# Machine-learning estimates for possibly hypothetical materials (not simulated directly)

We ran ML-r²SCAN+rVV10 on the Al (111)–single-layer MoSSe (Se side down) interface and found that its unrelaxed work of adhesion is 0.41 J/m^2. When monolayer ZrS2 on Ni(100) is calculated with ML-r²SCAN+rVV10, the unrelaxed work of adhesion is 2.08 J/m^2. When the MoSi₂ (110)–single-layer Sb₂Te₃ interface is calculated with ML-r²SCAN+rVV10, the unrelaxed work of adhesion is 1.23 J/m^2. We ran ML-r²SCAN+rVV10 on the Cu (111)–single-layer WSe₂ interface and found that its unrelaxed work of adhesion is 0.78 J/m^2. We ran ML-r²SCAN+rVV10 on monolayer ZrS2 on Ag(110) and found that its unrelaxed work of adhesion is 0.92 J/m^2. We ran ML-r²SCAN+rVV10 on the Re (101̄0)–single-layer α-In₂Se₃ (octahedral In down) interface and found that its unrelaxed work of adhesion is 4.57 J/m^2. When monolayer PdS2 on Cu3Au(111) is calculated with ML-r²SCAN+rVV10, the unrelaxed work of adhesion is 1.02 J/m^2. We ran ML-r²SCAN+rVV10 on the Zn (0001)–single-layer SnSe₂ interface and found that its unrelaxed work of adhesion is 0.65 J/m^2. When the Cd (0001)–single-layer α-In₂Se₃ (octahedral In down) interface is calculated with ML-r²SCAN+rVV10, the unrelaxed work of adhesion is 0.55 J/m^2. We ran ML-r²SCAN+rVV10 on the Pd (111)–single-layer GeSe interface and found that its unrelaxed work of adhesion is 2.26 J/m^2. When monolayer phosphorene on Ru(10-11) is calculated with ML-r²SCAN+rVV10, the unrelaxed work of adhesion is 4.95 J/m^2. We ran ML-r²SCAN+rVV10 on the TiTe₂–single-layer HfS₂ interface and found that its unrelaxed work of adhesion is 0.25 J/m^2. We ran ML-r²SCAN+rVV10 on monolayer MoSi2N4 on RuAl(110) and found that its unrelaxed work of adhesion is 0.42 J/m^2. When the NiSi₂ (111)–single-layer Bi₂Se₃ interface is calculated with ML-r²SCAN+rVV10, the unrelaxed work of adhesion is 0.48 J/m^2. We ran ML-r²SCAN+rVV10 on monolayer SnSe on RuO2(110) and found that its unrelaxed work of adhesion is 1.81 J/m^2. We ran ML-r²SCAN+rVV10 on monolayer HfSe2 on HfTe2 and found that its unrelaxed work of adhesion is 0.23 J/m^2. We ran ML-r²SCAN+rVV10 on the Cu₃Au (111)–single-layer MoSe₂ interface and found that its unrelaxed work of adhesion is 0.79 J/m^2. We ran ML-r²SCAN+rVV10 on the Zr (0001)–single-layer PtS₂ interface and found that its unrelaxed work of adhesion is 5.17 J/m^2. When the NbS₂–single-layer PbI₂ interface is calculated with ML-r²SCAN+rVV10, the unrelaxed work of adhesion is 0.20 J/m^2. When the Ir (111)–single-layer PbI₂ interface is calculated with ML-r²SCAN+rVV10, the unrelaxed work of adhesion is 0.45 J/m^2. We ran ML-r²SCAN+rVV10 on the Au (100)–single-layer MoSSe (Se side down) interface and found that its unrelaxed work of adhesion is 0.73 J/m^2. We ran ML-r²SCAN+rVV10 on the NbN (100)–single-layer TiS₃ interface and found that its unrelaxed work of adhesion is 2.42 J/m^2. When the Mg (101̄0)–single-layer HfSe₂ interface is calculated with ML-r²SCAN+rVV10, the unrelaxed work of adhesion is 0.64 J/m^2. We ran ML-r²SCAN+rVV10 on the ZrSiSe–single-layer ZrNCl interface and found that its unrelaxed work of adhesion is 0.23 J/m^2.